ML-r2SCAN+rVV10 with HSE06 band edges gives a trigonal BaMg2Bi2(0001)/tetragonal AgGaS2(101) stack a valence offset (film less substrate) of 1.58 eV. ML-r2SCAN+rVV10 with HSE06 band edges predicts that a cubic CdSe(110)/monoclinic PbTi3O7(001) stack has a valence offset (film less substrate) of 0.97 eV. ML-r2SCAN+rVV10 with HSE06 band edges predicts that a tetragonal Pb2ZrTiO6(100) [perovskite (110)]/cubic BaSnO3(110) stack has a valence offset (film less substrate) of 1.01 eV. ML-r2SCAN+rVV10 with HSE06 band edges gives P42/mnm MgF2(100) on F-43m TiNiSn(100) a valence offset (film less substrate) of -6.66 eV. ML-r2SCAN+rVV10 with HSE06 band edges gives Cmc21 Ge2ON2(100) on Pna21 CdP2(100) a valence offset (film less substrate) of -1.87 eV. ML-r2SCAN+rVV10 with HSE06 band edges predicts that a tetragonal NbO2(100)/tetragonal NdSF(001) stack (remark: 4f levels left out) has a valence offset (film less substrate) of 1.25 eV. ML-r2SCAN+rVV10 with HSE06 band edges predicts that a cubic Cu3TaSe4(100)/tetragonal Cu2ZnGeSe4(001) stack has a valence offset (film less substrate) of -0.85 eV. ML-r2SCAN+rVV10 with HSE06 band edges predicts that an orthorhombic SnS(100)/cubic BaSnO3(100) stack has a valence offset (film less substrate) of 2.41 eV. ML-r2SCAN+rVV10 with HSE06 band edges predicts that a trigonal Mg4Nb2O9(0001)/tetragonal Cu2ZnSnS4(001) stack has a valence offset (film less substrate) of -2.65 eV. ML-r2SCAN+rVV10 with HSE06 band edges predicts that Fd-3m Ca2Ta2O7(110) on I41/amd HfSiO4(101) has a valence offset (film less substrate) of 1.29 eV. ML-r2SCAN+rVV10 with HSE06 band edges gives a SiO2(101) (I-42d)/rhombohedral Ba3As2O8(0001) stack a valence offset (film less substrate) of -4.97 eV. ML-r2SCAN+rVV10 with HSE06 band edges predicts that a cubic PbSe(111)/hexagonal MoTe2(0001) stack, fit 2 has a valence offset (film less substrate) of 0.91 eV. ML-r2SCAN+rVV10 with HSE06 band edges gives Fm-3m LiF(100) on Fd-3m C(111), fit 4 a valence offset (film less substrate) of -2.50 eV. ML-r2SCAN+rVV10 with HSE06 band edges predicts that Pm-3m LaAlO3(110) on F-43m BeS(110) has a valence offset (film less substrate) of -2.08 eV. ML-r2SCAN+rVV10 with HSE06 band edges predicts that a cubic Mg2GeO4(110)/orthorhombic GdAlO3(001) stack (remark: 4f levels left out) has a valence offset (film less substrate) of -0.55 eV. ML-r2SCAN+rVV10 with HSE06 band edges gives a trigonal ZrSe2(0001)/cubic PbTiO3(110) stack a valence offset (film less substrate) of 0.27 eV. ML-r2SCAN+rVV10 with HSE06 band edges predicts that an orthorhombic Rb2PtS2(011)/hexagonal InGaO3(0001) stack has a valence offset (film less substrate) of 3.29 eV. ML-r2SCAN+rVV10 with HSE06 band edges predicts that a tetragonal ZrO2(101)/monoclinic BiVO4(110) stack has a valence offset (film less substrate) of -0.87 eV. ML-r2SCAN+rVV10 with HSE06 band edges gives a cubic K2PtCl6(110)/cubic TiPtGe(110) stack a valence offset (film less substrate) of -1.92 eV. ML-r2SCAN+rVV10 with HSE06 band edges gives a rhombohedral CdCl2(0001)/orthorhombic Ag5SbS4(010) stack a valence offset (film less substrate) of -2.54 eV. ML-r2SCAN+rVV10 with HSE06 band edges gives P42/mnm TiO2(110) on P-4m2 InGaSb2(100) [zincblende (110)], fit 2 a valence offset (film less substrate) of -2.94 eV. ML-r2SCAN+rVV10 with HSE06 band edges predicts that Pnma LaYO3(001) on Fm-3m PbSe(110) has a valence offset (film less substrate) of -2.17 eV. ML-r2SCAN+rVV10 with HSE06 band edges gives a hexagonal CaIn2P2(0001)/hexagonal MoSe2(0001) stack a valence offset (film less substrate) of 0.77 eV. ML-r2SCAN+rVV10 with HSE06 band edges gives P4/n SrBr2(001) on Pnnm RuSb2(010) a valence offset (film less substrate) of -2.17 eV.